Estimates only: a machine-learned model predicted what each named method would give, and no value below is a calculation or measurement. Some random noise has been added.

We consider the titanium (0001)/titanium monoboride (210) (FeB type) stack with boron at 2.6 atoms per nm² between the layers (remark: this method has passed no lab check, and failed one on pairs that react), for which the estimated r²SCAN+rVV10 impurity-modified work of separation is 5.0 J/m2.
For zinc (0001) in contact with aluminum fluoride (01-12) (rhombohedral trifluoride type) across an interface containing nitrogen at an areal density of 13.5 nm^-2 (remark: not checked against measurements), the estimated DFT (r2SCAN) relaxed film-substrate work of separation is about 0.02 J/m2.
We report the estimated DFT (r2SCAN) relaxed work of separation for the copper (001)/ZrO2-ended barium zirconate (001) (cubic perovskite type) interface after the addition of carbon at a dose of 5.7e14 cm^-2 (remark: not checked against measurements) as about 0.4 J/m2.
For Cu₃Au (111) on strontium oxide (001) (rock salt type) with 1.1e15 magnesium atoms per square centimetre where the two meet (remark: not checked against measurements), the relaxed work of separation (cost per unit area of detaching the film, with the impurity on the more favourable face) at the estimated DFT (r2SCAN) level of theory is 0.87 J/m2.
The work of separation (relaxed separated slabs minus the joined interface, per unit area, with the impurity on its preferred side) for a layer of Al₃Sc (111) on a substrate of tantalum hemicarbide (0001) (anti-CdI2 type) with a sheet density of 1.1e15 manganese atoms per cm² sandwiched between them (remark: not checked against measurements), according to estimated DFT (r2SCAN), is 3.48 J/m2.
Estimated DFT (r2SCAN) | palladium (001) bonded to C-ended tungsten carbide (0001) (tungsten carbide type) with hydrogen at a dose of 4.6e14 cm^-2 in between (remark: not checked against measurements) | relaxed work of separation | 4.06 J/m2
Checked the estimated DFT (r2SCAN) relaxed interfacial work of separation for the magnesium (0001)/yttrium fluoride (010) (β-YF3 type) junction incorporating 1.3e15 atoms/cm² of chlorine (remark: not checked against measurements) and got about 0.33 J/m2.
Checked the estimated r²SCAN+rVV10 interfacial work of separation for chromium (110) on vanadium nitride (110) (rock salt type) with sulfur at 1.4 atoms per nm² trapped beneath the film (remark: this method has passed no lab check, and failed one on pairs that react) and got 3.4 J/m2.
The predicted film-substrate work of separation (including relaxation, with the impurity remaining on the surface where it is more stable) for indium (101)/Mo-ended strontium molybdate(IV) (001) (cubic perovskite type) with carbon at a dose of 1.1e15 cm^-2 between film and substrate (remark: not checked against measurements), using estimated DFT (r2SCAN), is 0.36 J/m2.
